Task: estimate the ML-r2SCAN result for Co3Al5Re4O11N5 [R3m].
Answer: r2SCAN-calculated ε_inf 6.79

Task: estimate the ML-r2SCAN+rVV10 with HSE06 band edges result for the single-layer bismuth oxyiodide/nickel(111) interface (remark: this method failed a lab check).
Answer: n-type SBH -0.56 eV

Task: estimate the ML-r2SCAN+rVV10 result for glassy (HfO2)0.71(Al2O3)0.239(Y2O3)0.052 (remark: a learned potential made the glass).
Answer: volumetric mass density 7.27 g/cm^3

Q: What does ML-r2SCAN+U give for SnInF5·2H2O [Imma]?
A: The electron effective mass is 0.88 mₑ.

Task: estimate the ML-r2SCAN result for a dilute Sc impurity in Cu.
Answer: enthalpy of solution from the pure element 0.03 eV

Q: What does ML-r2SCAN+U give for TmRhTeO6 [P-31c, trigonal]?
A: The modulus of rigidity (G) is 80 GPa.

Task: estimate the ML-r2SCAN result for ordered K0.5Cs0.5ReO4 [Pmn21, orthorhombic].
Answer: formation enthalpy -2.02 eV per atom

Q: What does ML-PBEsol give for Sc10Li4O3 [I4/mmm, tetragonal]?
A: The intrinsic resistivity at 300 K is 72 μΩ cm.